A fitted model's guesses for materials that may not exist (not first-principles results):

With ML-r2SCAN+U, we obtain for Cr₃NbP₄O₁₆ [Pm] a separation between the lowest conduction band and the next one of the same spin of 0.13 eV.
Calculations on the potassium lanthanum iridium oxide KLa₉Ir₄O₂₄ [I4/m] with ML-r2SCAN meta-GGA yield a separation between the lowest conduction band and the next one of the same spin of 0.01 eV.